Estimated by a model fitted to DFT

Within ML-r2SCAN+rVV10, the HoTe(100) [Fm-3m]/BaMoO4(001) [I4_1/a] interface (remark: this method failed a lab check: work of separation) is found to have a W_sep of 0.8 J/m^2. Within ML-r2SCAN+rVV10, the ZrSe3(001) [P2_1/m]/SrTa2O6(100) [Pnma] interface is found to have a W_sep of 0.3 J/m^2. the NdN(100) [Fm-3m]/CuGaS2(103) [I-42d] interface was studied in ML-r2SCAN+rVV10, where its W_sep equals 1 J/m^2. Pca21 HfO2(100) on Ibam Ba2ZnSb2(010) was studied in ML-r2SCAN+rVV10, where its W_sep equals 0.9 J/m^2. Within ML-r2SCAN+rVV10, the VTc(110) [Pm-3m]/BN(0001) [P6_3/mmc] interface (remark: this method failed a lab check: work of separation) is found to have a W_sep of 0.5 J/m^2. the CuS2(110) [Pa-3]/Ni2B(101) [I4/mcm] interface was studied in ML-r2SCAN+rVV10, where its W_sep equals 2.4 J/m^2. Within ML-r2SCAN+rVV10, the Cu2SnTe3(010) [Imm2]/Gd3Ga5O12(110) [Ia-3d] interface (remark: this method failed a lab check: work of separation) is found to have a W_sep of 0.7 J/m^2. Within ML-r2SCAN+rVV10, the AlSb(100) [F-43m]/PbS(110) [Fm-3m] interface is found to have a W_sep of 1.1 J/m^2. Within ML-r2SCAN+rVV10, the InS(010) [Pnnm]/BaAl2O4(0001) [P6_322] interface is found to have a W_sep of 1.1 J/m^2. Within ML-r2SCAN+rVV10, Pm-3m YbPd(111) on Im-3m Na(110) is found to have a W_sep of 1.1 J/m^2. P63/mmc CrSb(10-10) on P4/nmm SnO(001) was studied in ML-r2SCAN+rVV10 (remark: this method failed a lab check: work of separation), where its W_sep equals 0.4 J/m^2. the SrTe(100) [Fm-3m]/HgF2(111) [Fm-3m] interface was studied in ML-r2SCAN+rVV10, where its W_sep equals 1.4 J/m^2.